Estimated by a model fitted to DFT

Q: What does estimated r²SCAN+rVV10 give for P-6m2 TaN(10-10) on Pnma GdAlO3(100) (remark: this method failed a lab check: work of separation)?
A: The work of separation is 1.52 J/m².

Q: What does estimated r²SCAN+rVV10 give for C2/m TaTe2(20-1) on Pm-3m ZrIr3(111)?
A: The work of separation is 1.74 J/m².

Task: estimate the estimated r²SCAN+rVV10 result for the cubic ZrIr₃(111)/tetragonal TiAl(001) interface.
Answer: work of separation 5.48 J/m²

Q: What does estimated r²SCAN+rVV10 give for the antiperovskite Ti₃AlN(100)/cation-ordered rock-salt Li₃NbO₄(100) interface (remark: this method failed a lab check: work of separation)?
A: The work of separation is 2.48 J/m².

Task: estimate the estimated r²SCAN+rVV10 result for the rhombohedral KLaTe₂(112̄0)/cubic LiBr(100) interface.
Answer: work of separation 0.33 J/m²

Task: estimate the estimated r²SCAN+rVV10 result for the B₂₇-TiB(101)/A15 Nb₃Te(110) interface.
Answer: work of separation 4.88 J/m²

Q: What does estimated r²SCAN+rVV10 give for I41md NbAs(101) on F-43m BeS(111)A (remark: this method failed a lab check: work of separation)?
A: The work of separation is 1.84 J/m².

Task: estimate the estimated r²SCAN+rVV10 result for P6222 NbGe2(0001) on P-421m BaSe3(100) (remark: this method failed a lab check: work of separation).
Answer: work of separation 1.56 J/m²

Task: estimate the estimated r²SCAN+rVV10 result for the B2 VTc(110)/pyrochlore Ca₂Ta₂O₇(110) interface (remark: this method failed a lab check: work of separation).
Answer: work of separation 1.01 J/m²

Task: estimate the estimated r²SCAN+rVV10 result for pseudobrookite-structured Ta₃N₅(110) with a Ba(110) overlayer (remark: this method failed its lab check).
Answer: work of separation 1.45 J/m²

Q: What does estimated r²SCAN+rVV10 give for the cubic BaMoO₃(100)/cubic TiPtGe(110) interface (remark: this method failed a lab check: work of separation)?
A: The work of separation is 2.32 J/m².

Task: estimate the estimated r²SCAN+rVV10 result for the tetragonal TaMoN(001)/tetragonal MnO₂(100) interface (remark: this method failed a lab check: work of separation).
Answer: work of separation 2.28 J/m²

Q: What does estimated r²SCAN+rVV10 give for I4/mmm WSi2(001) on Fm-3m K2SnCl6(100) (remark: this method failed a lab check: work of separation)?
A: The work of separation is 0.31 J/m².

Q: What does estimated r²SCAN+rVV10 give for P63/mmc Mg(10-10) on P4/nmm WO3(001) (remark: this method failed a lab check: work of separation)?
A: The work of separation is 2.05 J/m².

Task: estimate the estimated r²SCAN+rVV10 result for the cubic GaN(110)/monoclinic PbTi₃O₇(101) interface.
Answer: work of separation 0.82 J/m²

Task: estimate the estimated r²SCAN+rVV10 result for Im-3m Cr(110) on P-3m1 Ba3MgNb2O9(01-11) (remark: this method failed a lab check: work of separation).
Answer: work of separation 2.23 J/m²